amorphous Ge39Ti11Se29S21 / ML-r²SCAN with HSE06's shift (remark: a learned potential made the glass; this method failed a lab check) / estimated optical gap E_opt from Tauc extrapolation: 1.09 eV